Surrogate-model predictions

1. Pm-3m Pd3Sn(110) on Fm-3m ThGe(100): surrogate r²SCAN+rVV10 work of separation 2.87 J/m²
2. Hf(0001)/bixbyite-structured In2O3(110) stack: surrogate r²SCAN+rVV10 (remark: this method failed a lab check: a work of adhesion's change between two substrates) work of separation 4.05 J/m²